Estimates for ideal, clean interfaces

When VTc(100) [Pm-3m] covered by Co(0001) [P6<sub>3</sub>/mmc] is calculated with ML-predicted r2SCAN+rVV10, the separation work is 5 J/m².